Values estimated by a neural network for known or invented materials (not simulated directly).

With ML-r2SCAN+U, we obtain for La2TiO5 in Cmc21 a shear modulus of elasticity of 43 GPa.

With ML-r2SCAN, we obtain for YRh2Al3 in P6/mmm an incompressibility of 137 GPa.